Machine-learning estimates, not calculations

{"compound": "rutile TiO2", "space_group": "P42/mnm", "system": "Al on Ti's site next to interstitial Mn", "method": "ML-HSE06 hybrid DFT", "binding energy (positive if they attract) (Fermi level at the host's own trapped hole's level) [eV]": 0.5}
{"compound": "monoclinic HfO2", "space_group": "P21/c", "system": "P on Hf's site next to Ti on Hf's site", "method": "estimated HSE06 hybrid DFT", "binding energy (positive if they attract) (Fermi level at the conduction band's bottom) [eV]": -0.6}
{"compound": "zinc-blende AlAs", "system": "Sr_{Al}-Ga_{As} complex", "method": "ML-HSE06 hybrid DFT", "remark": "shallow levels aren't counted", "transition level below conduction band (+1/0) [eV]": 1.66}
{"compound": "α-Al₂O₃", "system": "Sn_{Al}-Mo_{Al} complex", "method": "surrogate HSE06 hybrid DFT", "binding energy (positive if they attract) (Fermi level at mid-gap) [eV]": -0.21}
{"compound": "α-quartz GeO₂", "system": "Se_{O}-C_{O} complex", "method": "estimated HSE06 hybrid DFT", "binding energy (positive if they attract) (Fermi level at mid-gap) [eV]": 1}
{"compound": "baddeleyite (ZrO₂)", "system": "Fe_{Zr}-Ba_{Zr} complex", "method": "ML-estimated HSE06 hybrid DFT", "binding energy (positive if they attract) (Ba_Zr(0) + Fe_Zr(+1) → Ba_Zr–Fe_Zr(+1)) [eV]": 0.91}
{"compound": "ZrSiO4", "space_group": "I41/amd", "system": "Cl on O's site next to interstitial H", "method": "estimated HSE06 hybrid DFT", "binding energy (positive if they attract) (Cl_O(+1) + H_i(+1) → Cl_O–H_i(+2)) [eV]": -0.01}
{"compound": "monoclinic Ga₂O₃", "system": "N_{O}-B_{Ga} complex", "method": "ML-HSE06 hybrid DFT", "remark": "shallow levels aren't counted", "transition level above valence band (0/-1) [eV]": 2.65}
{"compound": "4H-SiC", "system": "substitutional vanadium impurity at the carbon site next to a substitutional chlorine impurity at the carbon site", "method": "ML-predicted HSE06 hybrid DFT", "binding energy (positive if they attract) (Fermi level at mid-gap) [eV]": 0.42}
{"compound": "orthorhombic YF₃", "system": "Teᵢ diffusion, q=0", "method": "ML-r2SCAN meta-GGA", "migration barrier [eV]": 0.58}
{"compound": "ordered crystalline InGaZnO₄", "system": "Siᵢ diffusion, q=+2", "method": "ML-estimated r2SCAN meta-GGA", "migration barrier [eV]": 1.39}
{"compound": "zinc-blende InP", "system": "Ruᵢ diffusion, q=+3", "method": "estimated HSE06 hybrid DFT", "migration barrier [eV]": 1.6}
{"compound": "w-AlN", "system": "Fe_{Al}-Ca_{Al} complex", "method": "ML-predicted HSE06 hybrid DFT", "binding energy (positive if they attract) (Fermi level at the valence band's top) [eV]": 0.03}
{"compound": "alpha-quartz SiO2", "space_group": "P3221", "system": "Nb on Si's site next to interstitial Cu", "method": "ML-HSE06 hybrid DFT", "binding energy (positive if they attract) (Nb_Si(+1) + Cu_i(+2) → Nb_Si–Cu_i(+3)) [eV]": -1.35}
{"compound": "C", "space_group": "Fd-3m", "system": "N on C's site next to interstitial Mn", "method": "surrogate HSE06 hybrid DFT", "binding energy (positive if they attract) (Fermi level at mid-gap) [eV]": 2.17}
{"compound": "B1 MgO", "system": "Kᵢ-Sc_{Mg} complex", "method": "estimated HSE06 hybrid DFT", "remark": "shallow levels aren't counted", "transition level above valence band (+2/+1) [eV]": 5.69}
{"compound": "zinc-blende GaAs", "space_group": "F-43m", "system": "Ca on Ga's site next to interstitial vanadium (V, which isn't a vacancy)", "method": "estimated HSE06 hybrid DFT", "binding energy (positive if they attract) (Ca_Ga(-1) + vanadium_i(+1) → Ca_Ga–vanadium_i(0)) [eV]": 0.55}
{"compound": "bulk 2H-MoS₂", "system": "Gaᵢ diffusion, q=+3", "method": "estimated r2SCAN meta-GGA", "migration barrier [eV]": 1.11}
{"compound": "beta-Si₃N₄", "space_group": "P6₃/m", "system": "Beᵢ-Sn_{Si} complex", "method": "surrogate HSE06 hybrid DFT", "binding energy (positive if they attract) (Sn_Si(0) + Be_i(0) → Sn_Si–Be_i(0)) [eV]": 2.11}
{"compound": "bixbyite In₂O₃", "space_group": "Ia-3", "system": "Nᵢ-Mn_{In} complex", "method": "ML-estimated HSE06 hybrid DFT", "binding energy (positive if they attract) (Fermi level at mid-gap) [eV]": 0.53}
{"compound": "antiferrodistortive SrTiO₃", "system": "P_{O}-B_{Sr} complex", "method": "estimated HSE06 hybrid DFT", "binding energy (positive if they attract) (Fermi level at mid-gap) [eV]": 1.92}
{"compound": "CaF2", "space_group": "Fm-3m", "system": "Mn on Ca's site next to Si on Ca's site", "method": "ML-predicted HSE06 hybrid DFT", "remark": "shallow levels aren't counted", "transition level above valence band (+4/+3) [eV]": 1.01}
{"compound": "zinc-blende CdTe", "system": "diffusion of cadmium-site silicon via cadmium vacancies, q=-2", "method": "estimated r2SCAN meta-GGA", "migration barrier [eV]": 1.66}
{"compound": "fcc Pt", "system": "diffusion of platinum-site palladium via platinum vacancies", "method": "estimated r2SCAN meta-GGA", "migration barrier [eV]": 1.33}
{"compound": "wurtzite GaN", "space_group": "P6₃mc", "system": "P_{Ga}-C_{Ga} complex", "method": "ML-HSE06 hybrid DFT", "binding energy (positive if they attract) (Fermi level at mid-gap) [eV]": 0.07}
{"compound": "ordered Hf₀.₅Zr₀.₅O₂", "space_group": "Pc", "system": "W_{Hf}-Be_{Zr} complex, ordered arrangement of the alloy atoms", "method": "ML-estimated HSE06 hybrid DFT", "binding energy (positive if they attract) (between neutral defects) [eV]": 5.13}
{"compound": "zinc-blende GaP", "space_group": "F-43m", "system": "Sr on Ga's site next to a vacancy of Ga", "method": "ML-estimated HSE06 hybrid DFT", "binding energy (positive if they attract) (Sr_Ga(+1) + v_Ga(0) → Sr_Ga–v_Ga(+1)) [eV]": 1.85}
{"compound": "c-BN", "system": "Ta_{B}-Cl_{N} complex", "method": "surrogate HSE06 hybrid DFT", "binding energy (positive if they attract) (Cl_N(+2) + Ta_B(+1) → Cl_N–Ta_B(+3)) [eV]": -1.14}
{"compound": "zinc-blende Si₀.₅Ge₀.₅", "space_group": "F-43m", "system": "Nᵢ-P_{Si} complex, ordered arrangement of the alloy atoms", "method": "ML-estimated HSE06 hybrid DFT", "binding energy (positive if they attract) (between neutral defects) [eV]": 1.26}
{"compound": "CuAu-I ordered InGaAs2", "space_group": "P-4m2", "system": "Si on In's site next to interstitial K, an ordered alloy", "method": "ML-predicted HSE06 hybrid DFT", "binding energy (positive if they attract) (between neutral defects) [eV]": -0.3}
{"compound": "wurtzite ZnO", "space_group": "P6₃mc", "system": "Mo_{Zn}-Al_{Zn} complex", "method": "ML-HSE06 hybrid DFT", "binding energy (positive if they attract) (Al_Zn(+1) + Mo_Zn(+2) → Al_Zn–Mo_Zn(+3)) [eV]": -0.95}